Surrogate-model predictions

Q: What does ML-HSE give for K_{C}–Sn_{C} in C (carbon) (Fd3̄m) (remark: shallow levels aren't counted)?
A: The (1−/2−) CTL above the VBM is 4.79 eV.